Estimated by a model fitted to DFT

P4132 Ta3Al2C(100) on Cmc21 MoP2(010) by ML-r2SCAN+rVV10 => work of separation 3.01 J/m²
Fd-3m LaNi2(111) on P6322 BaAl2O4(0001) by ML-r2SCAN+rVV10 (remark: this method failed a lab check: work of separation) => work of separation 2.47 J/m²
AgMg(110)/baddeleyite-structured HfO2(001) interface by ML-r2SCAN+rVV10 (remark: this method failed a lab check: a work of adhesion's change between two substrates) => work of separation 1.19 J/m²
Al(001)/MoB2(10−14) interface by ML-r2SCAN+rVV10 (remark: this method has passed no lab check, and failed one on pairs that react) => work of separation 2.86 J/m²
Ag(111)/ZnF2(110) stack by ML-r2SCAN+rVV10 (remark: this method failed a lab check: work of separation) => work of separation 0.59 J/m²
V5Si3(110)/ScNi2(100) stack by ML-r2SCAN+rVV10 => work of separation 4.45 J/m²
Ti3Al(10-10)/Cu2SnTe3(121) stack by ML-r2SCAN+rVV10 => work of separation 2.76 J/m²
P-6m2 NbN(10-10) on Fm-3m ScSb(100) by ML-r2SCAN+rVV10 => work of separation 1.4 J/m²
BiTaO4(010)/RbDyS2(10-14) stack by ML-r2SCAN+rVV10 => work of separation 0.57 J/m²
tetragonal GeO2(110)/ScNiSb(110) stack by ML-r2SCAN+rVV10 => work of separation 1.8 J/m²
Ba2PCl(0001)/Y2SiO5(11-1) stack by ML-r2SCAN+rVV10 => work of separation 0.68 J/m²
Pd(001)/AlPO4(10−12) interface by ML-r2SCAN+rVV10 (remark: this method failed a lab check: a work of adhesion's change between two substrates) => work of separation 0.8 J/m²
AuSn(10-10)/PdCoO2(01-15) stack by ML-r2SCAN+rVV10 => work of separation 2.11 J/m²
CdO(100)/SrTiO3(100) stack by ML-r2SCAN+rVV10 => work of separation 1.58 J/m²
Pnma MoGe2(100) on Fm-3m TaC(100) by ML-r2SCAN+rVV10 => work of separation 1.72 J/m²
CaHI(001)/RuAs2(010) stack by ML-r2SCAN+rVV10 => work of separation 0.21 J/m²